ML estimates for real and hypothetical materials (not first-principles results).

Formula  Space group  Functional  Largest electromechanical coupling k_t² [%]
tetragonal Ag₂MgGeTe₄  I4̄2m  ML-r2SCAN+rVV10 and r2SCAN  0.09
Cu2HgGeTe4  Pmn21  ML-r2SCAN  0.07
LaRhSbO6  P312  ML-PBEsol+U  0.25
orthorhombic SnSb₂O₅  Pna2₁  ML-r2SCAN  2.23
tetragonal Ca₃ZrTi₆Te₃O₂₆  I4̄m2  ML-r2SCAN  0.57
orthorhombic LiAlTeSe  I2₁2₁2₁  ML-r2SCAN+rVV10 and r2SCAN  0.40
monoclinic Ca(IO₃)₂  P2₁  ML-r2SCAN  30.76
Sr2Ga2SiO7  P21  ML-r2SCAN  0.19